Cd2Ga2Te5(100) surface (P2_1); an ML model of the study of adsorption in HSE06+D4 (starting from r²SCAN+rVV10's structures); E_ads(S) from HSE06+D4 0.4 eV
ScMgPd(11-21) surface (P-62m); an ML model of the study of adsorption in HSE06+D4 (starting from r²SCAN's structures); E_ads(O) from HSE06+D4 -3.1 eV